Approximate values from a learned model for known or invented materials (not calculations):

Calculations on Ti₂PdAu₆(101̄) surface (C2/m, no. 12) with ML-r2SCAN meta-GGA yield a workfunction of 4.69 eV. With ML-r2SCAN+rVV10, we obtain for BaLa2As3 (P-3m1) an E_form of -1.52 eV per atom. Calculations on Tb₂GaCo₄MoPt(112̄0) surface (P3m1, no. 156) with ML-r2SCAN meta-GGA yield a workfunction of 3.77 eV. Calculations on Cd0.6875Mg0.3125Te/Hg0.375Cd0.625Se0.5625Te0.4375 on CdTe(001) with ML-HSE06 with spin–orbit coupling (remark: this method failed a lab check) yield a ΔEv (Cd₀.₆₈₇₅Mg₀.₃₁₂₅Te relative to Hg₀.₃₇₅Cd₀.₆₂₅Se₀.₅₆₂₅Te₀.₄₃₇₅) of -0.20 eV.